Machine-learning estimates, not calculations

| Formula | Symmetry | Case | Theory | Remark | Result |
|---|---|---|---|---|---|
| 4H-SiC | - | Sb_C-H_i complex | ML-HSE06 | - | defect-pair binding energy for Sb_C(+1) + H_i(+1) → Sb_C–H_i(+2) -0.09 eV |
| zincblende Si0.5Ge0.5 | - | vanadium substitutional on Ge paired with an interstitial F atom, an ordered alloy | ML-HSE06 | - | Eb (vanadium_Ge′ + F_i′ → (vanadium_Ge–F_i)′′, > 0 is attractive) 0.1 eV |
| zinc-blende ZnTe | - | Zr on interstitial sites [+1] | surrogate r2SCAN | - | hopping barrier for long-range diffusion 1.65 eV |
| Si2N2O | Cmc21 | S migration by the interstitial mechanism, orthorhombic, charge +2 | surrogate r2SCAN | - | rate-limiting migration barrier 0.99 eV |
| La2O3 | - | substitutional As on the O sublattice diffusing with a O vacancy in the +1 charge state, hexagonal | ML-estimated HSE06 | - | migration barrier 1.92 eV |
| 2H-WS2 | P63/mmc | nearest-neighbor pair of a vacancy on the S site and Cd in place of one W atom | surrogate HSE06 | - | pair binding energy at total charge -2 0.82 eV |
| Ge-I | - | Al on the Ge site next to Te replacing a Ge atom | ML-predicted HSE06 | - | binding energy with pair and constituents neutral 1.59 eV |
| zinc-blende InP | - | F atom occupying a P site beside C on the P site | surrogate HSE06 | - | complex binding energy, C_P(-1) + F_P(0) → C_P–F_P(-1) 0.24 eV |
| alpha-GaN | - | C substituting for Ga paired with the Ga interstitial at nearest-neighbour distance | surrogate HSE06 | - | binding energy (positive if they attract) (C_Ga(+1) + Ga_i(+1) + e⁻ → C_Ga–Ga_i(+1)) 3.98 eV |
| rutile SnO2 | - | vacancy of Sn next to interstitial Li | estimated HSE06 | - | energy lowering upon pairing, v_Sn(0) + Li_i(+1) → v_Sn–Li_i(+1) 1.28 eV |
| wurtzite ZnO | P63mc | complex of the Zn vacancy and Zr on the Zn sublattice at nearest-neighbour separation | surrogate HSE06 | - | complex binding energy with E_F at the valence band's top 0.47 eV |
| BeO | - | Cu_Be with a neighbouring V_Be, q = -2, wurtzite | ML-estimated r2SCAN | - | migration barrier 1.8 eV |
| α-Al2O3 | R-3c | single In atom replacing Al in the first coordination shell of C at a site normally held by O | ML-HSE06 | shallow levels aren't counted | ε(+3/+2) referenced to the valence band edge 2.12 eV |
| tetragonal ZrO2 | - | S_O–V_O complex [-2] | surrogate HSE06 | - | migration barrier 3.12 eV |
| AlAs | - | Au on interstitial sites in the +1 charge state, zinc-blende | estimated r2SCAN | - | diffusion barrier 0.43 eV |
| h-BN | - | fluorine atom occupying a nitrogen site next to a magnesium atom occupying a boron site | ML-HSE06 | shallow levels aren't counted | ε(0/-1) above the valence band maximum 4.18 eV |